LiZr4Zn7 (space group P2/m) was studied in ML-r²SCAN, where its unscreened Drude plasma frequency ħω_p equals 2.6 eV.

YSn2In (space group P4/nmm, No. 129) was studied in ML-r²SCAN, where its unscreened Drude plasma frequency ħω_p equals 5.0 eV.

Within ML-r²SCAN, Mn18Fe3CoSi4Ni6 (space group Pm) is found to have an unscreened Drude plasma frequency ħω_p of 1.9 eV.

La4Mg3Co4SbPd2 (space group Amm2, No. 38) was studied in ML-r²SCAN, where its unscreened Drude plasma frequency ħω_p equals 1.9 eV.

Nb2PtAu2 (space group Immm) was studied in ML-r²SCAN, where its unscreened Drude plasma frequency ħω_p equals 4.8 eV.

Within ML-r2SCAN+rVV10, ordered YTe0.2S0.8 (space group C2/m, No. 12) is found to have an unscreened Drude plasma frequency ħω_p of 4.2 eV.

Ba4YAl3O9 (space group Pm-3n, No. 223) was studied in ML-r²SCAN, where its unscreened Drude plasma frequency ħω_p equals 1.8 eV.

Hf6Ge2O (space group P4/mnc) was studied in ML-r²SCAN, where its unscreened Drude plasma frequency ħω_p equals 2.5 eV.

Ca2Zr3Al21Ni8 (space group Fm-3m) was studied in ML-r²SCAN, where its unscreened Drude plasma frequency ħω_p equals 2.8 eV.

Within ML-r²SCAN, HfNbMoNi (space group F-43m, No. 216) is found to have an unscreened Drude plasma frequency ħω_p of 4.1 eV.

Mg8PdAu2 (space group C2/m) was studied in ML-r²SCAN, where its unscreened Drude plasma frequency ħω_p equals 6.3 eV.

Within ML-r²SCAN, Ca4Y3AgPd2 (space group P-1, No. 2) is found to have an unscreened Drude plasma frequency ħω_p of 2.2 eV.

Mg6NiAu2 (space group P-62m, No. 189) was studied in ML-r²SCAN, where its unscreened Drude plasma frequency ħω_p equals 5.7 eV.

Ca4Mg (space group I4/m, No. 87) was studied in ML-r²SCAN, where its unscreened Drude plasma frequency ħω_p equals 4.2 eV.

Y5OS4 (space group Immm, No. 71) was studied in ML-r2SCAN+rVV10, where its unscreened Drude plasma frequency ħω_p equals 5.7 eV.

LaPd4Si2 (space group Cmmm, No. 65) was studied in ML-r²SCAN, where its unscreened Drude plasma frequency ħω_p equals 4.7 eV.

Within ML-r²SCAN, Mg4Cu2Pt3 (space group P-1, No. 2) is found to have an unscreened Drude plasma frequency ħω_p of 5.8 eV.

Within ML-r²SCAN, Ga6Ni21B6Sb4Rh21 (space group P-4m2, No. 115) is found to have an unscreened Drude plasma frequency ħω_p of 2.7 eV.

Within ML-r²SCAN, Ru2Nb4Mo3 (space group P-3m1, No. 164) is found to have an unscreened Drude plasma frequency ħω_p of 4.7 eV.

PCoZn2 (space group P-3m1) was studied in ML-r²SCAN, where its unscreened Drude plasma frequency ħω_p equals 3.8 eV.

Within ML-r²SCAN, Sc4LaCo3 (space group Cmm2, No. 35) is found to have an unscreened Drude plasma frequency ħω_p of 1.7 eV.

Within ML-r²SCAN, NbMoPd6 (space group Pmm2) is found to have an unscreened Drude plasma frequency ħω_p of 3.6 eV.

Within ML-r²SCAN, Ba2CdInO6 (space group Fm-3m) is found to have an unscreened Drude plasma frequency ħω_p of 2.4 eV.

MoO (space group P63/mmc) was studied in ML-r²SCAN, where its unscreened Drude plasma frequency ħω_p equals 5.6 eV.